At the ML-r²SCAN level, Pd3Ir2NiY3La3 (Amm2) shows a volumetric mass density of 8.79 g/cm³.
At the ML-r²SCAN level, InPd2Sn (Pmma) shows a volumetric mass density of 9.6 g/cm³.
According to ML-r²SCAN, Ga2Pd5Si (Pbam) has a volumetric mass density of 10.0 g/cm³.
At the ML-r²SCAN level, Bi2Ag2Ca (Cmcm) shows a volumetric mass density of 8.80 g/cm³.